Wherever a method is named below, the value is a machine-learned estimate of what it would give, not a calculation or measurement. Some random noise has been added.

In the ML-estimated HSE06 description of a pair made of Au in an interstitial position and Ga at a substitutional site in Si (silicon), the pair binding energy (> 0 is attractive) for neutral pair from neutral constituents is 1.0 eV.
In the ML-estimated r²SCAN description of fluorine at an interstitial site at the plane of contact between Y5Sn3 and Si (001) (remark: an idealized interface), the best-site segregation energy is -3.13 eV.
At the ML-estimated r²SCAN level, the separation energy per unit area (after relaxation, impurity kept on the side that minimizes the energy) for the Al (001)/Al2O3 (0001) (corundum structure) junction incorporating 9.2e14 atoms/cm² of carbon (remark: not checked against measurements) is 0.5 J/m².
Next is Os (0001) on TiO2 (100) (rutile structure) with 10.3 atoms/nm² of boron where the two meet (remark: not checked against measurements), where ML-estimated r²SCAN puts the work of adhesion (energy per area to part the interface into relaxed surfaces, leaving the impurity where the energy is lower) at 2.0 J/m².
Entry for Sr on Ge's site next to interstitial S in zinc-blende SiGe (F-43m, an ordered alloy): ML-estimated HSE06 E_b for neutral pair from neutral constituents (positive = bound) = 2.43 eV.
If you need the interfacial work of separation (both surfaces relaxed, impurity retained by the one that binds it more strongly) for HfC (001) (rock salt type) covered first with carbon at a dose of 8.4e14 cm^-2 and then with Ta (110) (remark: not checked against measurements), ML-estimated r²SCAN gives 3.14 J/m².
The ML-estimated r²SCAN result for the relaxed work of separation of CuAu (101)/SiC (11-20) (4H structure) with 10.3 atoms/nm² of nitrogen between film and substrate (remark: not checked against measurements) is 1.27 J/m².
Q: What is the ML-estimated HSE06 E<sub>bind</sub> (neutral defects, > 0 is attractive) for the Ca–Na complex (Ca<sub>Cu</sub>–Na<sub>i</sub>) in Cu<sub>2</sub>O (copper oxide) (Pn-3m)? A: 1.16 eV.
For the interfacial segregation energy for a substitutional magnesium atom placed at the V3Si (A15)-on-SiGe (110) interface (remark: an idealized interface), the ML-estimated r²SCAN value is about -1.6 eV.
In ML-estimated r²SCAN, the relaxed work of separation associated with ZrO2 (101) (tetragonal zirconia structure) coated with Nb (110), with 13.2 atoms of boron per square nanometre at the boundary (remark: not checked against measurements) is 1.40 J/m².
Question: For a Ni–La defect pair (NiSi–LaSi) in Si-I, what is the E_bind (neutral defects, positive means attraction) in ML-estimated HSE06? Answer: 1.95 eV.
